ML-r²SCAN predicts that WB on GaN(000-1) has an interface energy of 2.08 J/m².

ML-r²SCAN predicts that Ba3MgO4 (space group I-43d) has a bulk modulus of 70 GPa.

ML-r²SCAN gives As in Au at 750 K a free energy of segregation to grain boundaries of -0.38 eV.

ML-r²SCAN+U, with HSE06's ε∞ gives KFe2Ti4O11(OH) (space group C2/m) a static permittivity of 18.2.

ML-HSE gives I on the Se site in PtGeSe (space group Pca21) (remark: further charges may be stable) a transition level above valence band (+1/0) of 0.84 eV.

ML-r²SCAN with hybrid band edges predicts that the Sc0.7Al0.3O1.5/ML WS2 interface (remark: a learned potential made the glass; this method failed a lab check) has an electron barrier of 2.34 eV.

ML-r²SCAN predicts that Fe86Nb10B4 glass (remark: a learned potential made the glass) has a density of 7.76 g/cm³.

ML-r²SCAN with HSE06 band edges predicts that Pb on Bi's site in BiGaTeO6 (space group P312) (remark: further charges may be stable) has a transition level above valence band (+1/0) of 0.84 eV.